Surrogate-model predictions

crystal  theory  remark  W$_{sep}$ [J m⁻²]
GaP (110) covered by Ta$_3$S$_2$ (010)  estimated r²SCAN+rVV10  this method failed a lab check: work of separation  0.27
LaSe (100) covered by CuSe$_2$ (010)  estimated r²SCAN+rVV10  -  1.69